# Neural-network predictions for known or invented materials (not simulated directly)

[ML-r2SCAN+rVV10] body-centered cubic potassium(111)/titanium disilicide (001) (Fddd) stack, coincidence cell 2 (remark: this method failed a lab check): work of separation = 0.7 J/m²
[ML-r2SCAN+rVV10] Fm-3m Au(111) on Pbcn CaB2O4(001) (remark: this method failed a lab check): work of separation = 0.5 J/m²